monoclinic HgCd2Mg2Ba3O8 (space group #15) by ML-DFT-r2SCAN -> Tr(κL)/3 of the isotopically pure material at room temperature (BTE, r2SCAN functional) 1.62 W/(m·K)
cubic Tl2NaAsF6 (space group #225), at 300 kelvin by ML-DFT-r2SCAN -> lattice thermal conductivity κ_pure of isotopically pure material 0.70 W/(m·K)
orthorhombic VZn2N3 (space group #36), at 300 kelvin by ML-DFT-r2SCAN -> lattice thermal conductivity κ_pure of isotopically pure material 27.8 W/(m·K)
Ba3Ca3Al2O8F2 (space group P21/m), at 300 K by ML-DFT-r2SCAN -> lattice thermal conductivity κ_pure of isotopically pure material 1.74 W/(m·K)
hexagonal ScO2 (scandium dioxide) (space group #186), at 300 kelvin by ML-r2SCAN+U+rVV10 -> lattice thermal conductivity κ_pure of isotopically pure material 19.1 W/(m·K)
Pb2Pd4O9F2 (space group P-3c1), at 300 K by ML-DFT-r2SCAN -> lattice thermal conductivity κ_pure of isotopically pure material 3.6 W/(m·K)
trigonal Al2GeTe (space group #164) by ML-DFT-r2SCAN -> Tr(κL)/3 of the isotopically pure material at room temperature (BTE, r2SCAN functional) 18.5 W/(m·K)
BaZrSi3O9 (space group P-6c2), at 300 K by ML-DFT-r2SCAN -> lattice thermal conductivity κ_pure of isotopically pure material 2.71 W/(m·K)